Estimates from a network trained on simulations for known or invented materials.

monolayer PbI2 on Hf(10-10); ML-r²SCAN+rVV10; unrelaxed W_sep 2.35 J/m^2